A fitted model's guesses for possibly hypothetical materials (not simulated directly).

fcc Pt(100) on an orthorhombic Bi$_{2}$SiO$_{5}$(100) substrate by ML-r2SCAN+rVV10 with HSE06 band edges (remark: this method failed a lab check) => n-SBH 1.5 eV
trigonal Ca$_{2}$La$_{2}$O$_{5}$ (space group P-3) by ML-r2SCAN meta-GGA => E$_{f}$ -3.4 eV/atom